To the reader: each result here is what a machine-learned model estimates the named functional would give, not a calculation or measurement. Some random noise has been added.

Entry for Ti on Mo's site next to interstitial C in 2H-MoS2 (P63/mmc): ML-HSE06 pairing energy (energy cost of separating the pair) for neutral pair from neutral constituents = about 0.8 eV.
This section concerns an added C atom on top of the layer directly beside a single F adatom in single-layer MoS2, whose neutral binding energy (referenced to the two isolated neutral defects, positive if pairing is favoured) in ML-HSE06 is about 0.85 eV.
The table lists the ML-HSE06 binding energy E$_b$ for neutral pair from neutral constituents (positive means attraction) for the (Ru$_\text{Sr}$–Pd$_\text{i}$) defect complex in antiferrodistortive strontium titanium trioxide as about 2.13 eV.
The short answer is that the ML-HSE06 pairing energy (> 0 is attractive) for neutral defects for Co on B's site next to Si on B's site in cubic BAs (F-43m) is 0.82 eV.
For reference, the ML-HSE06 association energy (energy released on pairing) for neutral defects for a complex of a missing P atom and Ti replacing In (v$_{\mathrm{P}}$–Ti$_{\mathrm{In}}$) in InP is about 0.5 eV.
When Na_B–Na_i in h-BN (P6_3/mmc) is treated with ML-HSE06, the pairing energy for neutral pair from neutral constituents (positive means attraction) is 5.9 eV.
In ML-HSE06, the E_bind for neutral pair from neutral constituents (energy cost of separating the pair) associated with a nearest-neighbor Ti_B–Ni_i pair in cubic boron monoarsenide is 1.78 eV.
The predicted binding energy (positive if they attract) (between neutral defects) for Ti on La's site next to interstitial F in rhombohedral LaAlO3 (R-3c), using ML-HSE06, is 6.5 eV.
ML-HSE06 association energy for neutral defects (positive = bound) for Na on Ga's site next to Re on In's site in CuAu-I ordered InGaAs2 (P-4m2, an ordered alloy): about 0.9 eV.
The binding energy for neutral defects (isolated defects minus complex) that ML-HSE06 assigns to a complex of a Co dopant on a Si site and a W interstitial defect in ZrSiO4 (I41/amd, no. 141) is about 7.32 eV.
For the rhenium-nickel pair (Re_{Al}–Ni_{i}) in AlN, the ML-HSE06 E_bind (positive if bound) for neutral pair from neutral constituents is 1.75 eV.
